formula & symmetry & functional & energy separation to the next conduction band [eV] \\
\hline
FrKBi2Te2 & Cm & ML-r2SCAN+rVV10 & 0.8 \\
Zn2PbF8 & C2/m & ML-DFT-r2SCAN & 3.6 \\
NH4B3O5 & C2/c, no. 15 & ML-DFT-r2SCAN & 1.3 \\
Ca2NaAuO4 & C2/m & ML-DFT-r2SCAN & 2.3 \\
CsCd(BiO2)3 & R3, no. 146 & ML-DFT-r2SCAN & 0.4 \\
C8H12BrN3O & P-1, no. 2 & ML-r2SCAN+rVV10 & 0.1 \\
C2H7N4SF & P-1, no. 2 & ML-r2SCAN+rVV10 & 0.1 \\
C4H12BKF12Sr & P1, no. 1 & ML-r2SCAN+rVV10 & 1.2 \\
ScP2S6 & Fdd2, no. 43 & ML-r2SCAN+rVV10 & 0.0 \\
LuSeF & P63/mmc, no. 194 & ML-DFT-r2SCAN & 0.7 \\
PbMgCdO4 & Imma & ML-DFT-r2SCAN & 2.8 \\
CaAs2Se4 & Cmcm, no. 63 & ML-r2SCAN+rVV10 & 0.1 \\
Ba6Sb3P & P21/c, no. 14 & ML-r2SCAN+rVV10 & 0.2 \\
YC2H6SeN5 & Cmc21, no. 36 & ML-r2SCAN+rVV10 & 0.1 \\
AgH11C13O5 & Cmc21 & ML-r2SCAN+rVV10 & 0.0 \\
TlNiAsCl6 & P312, no. 149 & ML-r2SCAN+rVV10 & 0.1 \\
La3Zn3AsSi2O14 & P321, no. 150 & ML-DFT-r2SCAN & 1.1 \\
Si14H10Ag2As2O9 & C2/c & ML-r2SCAN+rVV10 & 0.0 \\
anti-Ruddlesden-Popper Na4OI2 & - & ML-r2SCAN+rVV10 & 1.4 \\
Lu3VO7 & Pm, no. 6 & ML-DFT-r2SCAN & 0.1 \\
Ba2NaAuO4 & C2/m, no. 12 & ML-DFT-r2SCAN & 1.4 \\
Al2PoS4 & Pnma, no. 62 & ML-DFT-r2SCAN & 0.0 \\
Gd3In5O12 & P31m, no. 157 & ML-DFT-r2SCAN & 1.8 \\
CsSmTe2 & R-3m, no. 166 & ML-r2SCAN+rVV10 & 1.8 \\
KS3 & P-1, no. 2 & ML-r2SCAN+rVV10 & 0.3 \\
tartaric acid (C4H6O6) & P-1, no. 2 & ML-r2SCAN+rVV10 & 0.1 \\
Lu2O2Se & I4/mmm & ML-DFT-r2SCAN & 1.2 \\
Sr2YInSe5 & Cmc21, no. 36 & ML-r2SCAN+rVV10 & 0.4 \\
Fr2TeO2F4 & Immm & ML-DFT-r2SCAN & 3.0 \\
CaBe3O4 & Ama2, no. 40 & ML-DFT-r2SCAN & 0.8 \\
BaCu2CrN4 & Pmn21, no. 31 & ML-DFT-r2SCAN & 0.1 \\
SrScGaF6 & P312, no. 149 & ML-DFT-r2SCAN & 0.4 \\